Machine-learning estimates for materials that may not exist (not simulated directly)

With ML-DFT (PBEsol), we obtain for TiAu8 (I4/mmm) an estimated VBM–CBM gap of 0.0 eV.
Calculations on the (01-18) face of Li2CdCoF6 (R3) with ML-r2SCAN+U yield an ionization energy of 6.4 eV.